These calculated values have been blurred a little, so none is exact

monoclinic HfO2 (space group P21/c), Ba_Hf-La_Hf pair by approximate HSE06 → equilibrium binding energy at mid-gap 0 eV